Formula  Symmetry  Case  Method  Remark  (0/+) thermodynamic transition level above the valence band edge [eV]
Be4B6O12S  R3c  point defect F_O  ML-r2SCAN with HSE06 band edges  further charges may be stable  5.42
WBe3N4  P-43m  point defect W_i  ML-HSE06  further charges may be stable  3.26